Surrogate-model predictions for possibly hypothetical materials (not simulated directly)

Q: What does ML-r2SCAN give for ZrAs on ZnO(10-10)?
A: The interfacial energy is -1.63 J m⁻².